These calculated values have been blurred a little, so none is exact.

Checked the approximate DFT-r2SCAN minimum energy found with respect to the nearest pair for charge +2 and defect–defect distance 4.55 Å for fluorine at the oxygen position next to tin at the indium position in bixbyite In2O3 and got about -0.33 eV.
With the approximate r2SCAN+rVV10 functional, the unrelaxed separation energy per unit area for monolayer SnS2 on Fe(110) (remark: the sheet didn't stay whole) works out to about 4.6 J m-2.
If you need the triple donor level (+3/+2) below Ec for nitrogen at the oxygen position next to strontium at the hafnium position in baddeleyite-type HfO2, approximate DFT-HSE06 gives about 4.1 eV.
[approximate DFT-HSE06] The migration energy along [0 1 0] for V_O-mediated N_O diffusion in θ-Al2O3 (1+ charge state) is about 3.1 eV.
What does approximate r2SCAN+rVV10 with HSE06 band edges give for the valence band offset ΔEv (positive if lower in the substrate) of Fm-3m CdO(100) on Fm-3m RbBr(100)? about 2.13 eV.
What does approximate r2SCAN+rVV10 give for the interfacial work of separation of trigonal SiO2 (10-10) on SnO2 (100)? about 3.1 J m-2.
Checked the approximate DFT-HSE06 pair binding energy (positive means attraction) for neutral defects for niobium at the hafnium position next to yttrium at the hafnium position in monoclinic HfO2 (P21/c) and got 3.72 eV.
Modelling an Ag (001)/tugarinovite-type WO2 (100) stack with approximate r2SCAN+rVV10, one finds that the interfacial work of separation is about 1.4 J m-2.
